Estimates, from a fitted model

Columns: ML-estimated heat conductivity [W/(m K)]; ML-estimated Debye characteristic temperature [K]
Al₂Si₂O₇, 9.7 810
CuSiBiO, 12.8 190
SrBa2Sb2, 1.36 160
EuMg2Ga2, 21.8 270
LiClO₃ (lithium chlorate), 1.71 350
Ag₀.₉₄Ba₀.₀₆MnF₃, 1.39 290
Rb₀.₆₈Tl₀.₃NaTe₁.₃S₀.₇, 0.465 160
RbBiSeO, 0.72 170
Dy3Rh5O12, 6.0 430
GeMnTe, 5.4 210
RbAg5Te3, 0.193 140
Ce₄Ge₂H₂Se₂O₉, 2.28 320
LaNiBi, 1.79 220
Si0.9Sn0.1, 21.8 500
KLu(CrO4)2, 3.10 290
H₃I₈O₂₄Ta, 1.15 230
B0.01Cr1.99O3, 13.6 720
Sr0.29Ba0.71F2, 3.11 300
MgNdCsTe₃, 0.80 150
Bi₄Y₃NaO₁₁, 1.17 300
BaSr3Zn2Cu6Sb8, 8.7 240
RhKI₄, 0.77 120
Al₂GaOs, 8.7 380
CrSe2, 7.7 250